formula & space group & functional & result \\
\hline
RbFe2P2 & I4/mmm & ML-r2SCAN & shear modulus 30.4 GPa \\
monolayer h-BN on Ir(111) & - & ML-r2SCAN+rVV10 & unrelaxed work of separation 0.44 J/m² \\